According to ML-r2SCAN, Al14MoN12 [P4/nmm] has a plasma frequency of 2.47 eV.